These calculated values have been blurred a little, so none is exact

- monoclinic HfO2, +3 state of In(i): approximate r2SCAN migration barrier (within the (-1 0 2) plane) 2.45 eV
- α-quartz SiO2 (P3221), F_O-Sn_Si complex: approximate HSE06 energy of the +1/0 transition below the conduction band bottom 4.2 eV
- 4H-SiC, O substituting for C directly beside Ga on the Si sublattice: approximate HSE06 binding energy when E_F lies at the conduction band's bottom 0.24 eV
- wurtzite GaN (P63mc), P replacing a N atom next to interstitial Ga: approximate HSE06 binding energy when E_F lies at the valence band's top 0.12 eV
- AlN (P63mc), O migration by the vacancy mechanism, wurtzite, on N's site, paired with a vacancy of N, charge +2: approximate HSE06 (remark: The guest and the vacancy have formal charges of one sign, so they may repel, and be kept together only by the definition) rate-limiting migration barrier (within the (0 0 1) plane) 4.49 eV
- cubic BN, one Si atom in place of a host B atom immediately neighbouring the O_N substitutional defect: approximate HSE06 reaction energy gain for O_N(+1) + Si_B(+1) → O_N–Si_B(+2) -0.76 eV
- monoclinic ZrO2, first-neighbour pair formed by one Ga atom in place of a host Zr atom and the F_O substitutional defect: approximate HSE06 complex binding energy with E_F at mid-gap 0.66 eV
- HfZrO4 (Pc), La replacing a Zr atom, an ordered alloy: approximate HSE06 (remark: the host may rearrange around La_Zr(+1)) thermodynamic charge transition level (+1/0) from the valence band 0.66 eV
- cubic Y2O3 (Ia-3), first-neighbour pair formed by N at a site normally held by O and Ge substituting for Y: approximate HSE06 +1/0 thermodynamic level (from VBM) 1.84 eV
- β-Ga2O3 (C2/m), S on O's site next to Zr on Ga's site: approximate HSE06 (remark: S_O–Zr_Ga(+5) may not be converged; the host may rearrange around S_O–Zr_Ga(+5)) transition level above valence band (+5/+3) 1.33 eV
- zinc-blende GaAs, O occupying one As site directly beside the O-on-As substitution: approximate HSE06 binding energy with the Fermi level at the valence band's top 0.04 eV
- ZnSe, Se-site S with an adjacent Se vacancy carrying total charge +2, zinc-blende: approximate r2SCAN hopping barrier for long-range diffusion (in all three dimensions) 1.74 eV
- α-Al2O3, complex of calcium in place of one aluminum atom and interstitial hydrogen: approximate HSE06 binding energy (positive if they attract) (Ca_Al(-1) + H_i(+1) → Ca_Al–H_i(0)) 1.22 eV
- bulk 2H-WSe2, W vacancy and a vacancy left by a missing W atom on neighbouring sites: approximate HSE06 (remark: the host may rearrange around v_W–v_W(-1)) complex binding energy for total charge -1 2.32 eV
- zinc-blende InP (F-43m), sulfur substituting for phosphorus next to sulfur substituting for phosphorus: approximate HSE06 complex binding energy with E_F at the valence band's top -0.89 eV
- β-Si3N4, interstitial Al atoms with charge +3: approximate r2SCAN energy barrier for diffusion (excluding formation) (along [0 0 1]) 0.14 eV
- antiferrodistortive SrTiO3, Mg on Ti's site next to a vacancy of O: approximate HSE06 (remark: sensitive to the host's soft mode; the perfect host can distort, which the reference lacks; the host may rearrange around Mg_Ti(0)) binding energy with pair and constituents neutral 5.38 eV
- InGaZnO4 (P2/m), Ti(i) [+4], ordered crystalline: approximate r2SCAN (remark: In r2SCAN a form with the displaced host atom further from the guest, or the host further rearranged, lies up to 0.9 eV below the lowest compact form) migration barrier (along [0 1 0]) 1.13 eV
- diamond cubic Si, Pt substituting for Si beside As in place of one Si atom: approximate HSE06 binding energy (Fermi level at the conduction band's bottom) 0.69 eV
- CaF2 (Fm-3m), H(i) carrying total charge -1, fluorite-type: approximate HSE06 kinetic barrier to long-range diffusion (in all three dimensions) 1.01 eV
- bixbyite In2O3 (Ia-3), Mg_In-V_In complex: approximate HSE06 binding energy (positive if they attract) (Mg_In(-1) + v_In(0) → Mg_In–v_In(-1)) -0.13 eV
- rutile GeO2, N on O's site next to N on O's site: approximate HSE06 +2/0 transition level relative to the CBM (downward) 2.07 eV